At the ML-r²SCAN+D4 level, Bi4OTe5 in Pcca shows a predicted band gap Eg of 0.61 eV.
According to ML-r²SCAN, Ga0.79Sr0.21O1.395 glass (remark: a learned potential made the glass) has a predicted Eg (with band tails) of 3.29 eV.
At the ML-r²SCAN level, Cu5IrSe9W in P3 shows a K0 of 33.2 GPa.
At the ML-r²SCAN+U+rVV10 level, BiO48Sr7W16 in P1 shows an effective mass of electrons of 8.6 m0.
At the ML-r²SCAN level, CCd2O4 in R3m shows an electronic contribution to the dielectric constant of 3.52.
According to ML-r²SCAN+U, C2FFeNa3O6 in Fd-3 (remark: without LO-TO splitting) has an ω_max(Γ) of 1469 cm^-1.
At the ML model of a dielectric-dependent hybrid + SOC level, the PbTiO3–Ca0.5Ba0.5TiO3 heterointerface, coherently strained to (001)-oriented LaScO3 (remark: this method failed a lab check) shows a valence band offset ΔEv (positive if lower in Ba0.5Ca0.5TiO3) of 0.86 eV.
According to ML-r²SCAN, a dilute Fe solute in Rh in Fm-3m has a solution energy E_sol (elemental solute reference) of -0.39 eV.